According to ML-r2SCAN with HSE06 band edges, the oxygen self-interstitial ($\mathrm{O_{i}}$) in (H$_{3}$O)LiSeO$_{4}$ in Pna2$_{1}$, orthorhombic (remark: further charges may be stable) has a transition level above valence band (+1/0) of 1.96 eV.
At the ML-r²SCAN level, the (10-11) surface of NaZr3N4 in P-3m1 shows a surface energy of 1.53 J/m2.